Estimates, from a fitted model

For each compound: ML-estimated bandgap [eV]; ML-estimated isotropic shear modulus [GPa]; ML-estimated formation enthalpy [eV/at.]
Cd2Cl7H3 5.65, 7.8, -1.06
Ag2Bi2MoSSe5 0.54, 20, -0.36
BiCaGaS4 2.01, 21, -1.10
CsPbBr1.92Cl1.08 2.51, 7.9, -1.51
BaTi0.5Si0.5O3 3.50, 62, -3.37
EuPr0.03Nd1.97BeO5 2.68, 70, -3.50
N2OS2Se2 2.09, 7.4, 0.12
GaHo3PdS7 1.88, 35, -1.71
HfS0.27Se1.73 1.20, 25, -1.52
Nd2Ge2Se7 1.53, 20, -1.19
Al0.06In0.94N 1.13, 61, -0.17
AlS6Y3 [Pnnm] 3.02, 32, -2.13
Cs3.9Na0.1O6 2.21, 7.5, -1.12
Cs11I20La3 4.40, 5.1, -1.78
ErLiS4Si [Ama2] 3.46, 25, -1.57
BaNbO2N0.98S0.02 1.87, 80, -2.54